Estimates from a network trained on simulations for known or invented materials:

Formula & Space group & Functional & Result \\
\hline
BaLa14Zr14Bi6Te & P4/mmm, No. 123 & ML-DFT-r2SCAN & predicted bandgap 0.00 eV \\
Ba2Co2WF12 & P1, No. 1 & ML-r²SCAN+U & G-modulus 21.4 GPa \\